Machine-learning estimates, not calculations

ML-r2SCAN run on C (Fd-3m), Be migration by the interstitial mechanism, diamond-cubic, charge 0 finished: diffusion barrier = 1.06 eV
ML-r2SCAN run on ZrO2 (P21/c), Se hopping via vacancies, monoclinic, on O's site, paired with a vacancy of O, charge +2 finished: rate-limiting migration barrier = 2.49 eV
ML-estimated HSE06 run on bulk 2H-WS2, interstitial Si in charge state 0 finished: diffusion barrier = 0.91 eV
ML-r2SCAN run on AlAs (F-43m), C_As bound to a nearest-neighbour As vacancy with charge +2, zinc-blende finished: diffusion barrier = 2.36 eV
ML-predicted HSE06 run on HfO2 (Pca21), Si migration by the vacancy mechanism, polar orthorhombic, on O's site, paired with a vacancy of O, charge 0 finished: migration barrier = 2.21 eV
ML-estimated HSE06 run on zinc-blende ZnS, +2 state of interstitial Te finished: migration enthalpy = 0.98 eV
ML-predicted HSE06 run on BAs (F-43m), Mn_B–V_B complex in the 0 charge state, zinc-blende finished: rate-limiting migration barrier = 3.72 eV
ML-r2SCAN run on fluorite CaF2, Mo on interstitial sites carrying total charge +4 finished: migration barrier = 2.53 eV
ML-predicted r2SCAN run on ZnSe, diffusing La interstitials [+3], zinc-blende finished: migration barrier = 1.25 eV
ML-estimated r2SCAN run on CdTe, mobile interstitial Br, q = +3, zinc-blende finished: rate-limiting migration barrier = 0.94 eV
ML-estimated r2SCAN run on SiGe, Re interstitial carrying total charge 0, ordered zinc-blende finished: energy barrier for diffusion (excluding formation) = 1.37 eV
ML-predicted r2SCAN run on YF3, Pt on interstitial sites in the +2 charge state, orthorhombic finished: migration energy = 1.98 eV
estimated HSE06 run on ZnTe, Pt_int, q = +2, zinc-blende finished: diffusion barrier = 0.83 eV
ML-estimated r2SCAN run on SiO2, +2 state of Re_int, α-quartz finished: migration barrier = 1 eV
estimated r2SCAN run on ZrN, substitutional Sn on the Zr sublattice diffusing with a Zr vacancy, rock-salt finished: kinetic barrier to long-range diffusion = 3.55 eV
ML-HSE06 run on Si, F_Si-V_Si pair in the +1 charge state, diamond-cubic finished: activation energy for migration = 2.85 eV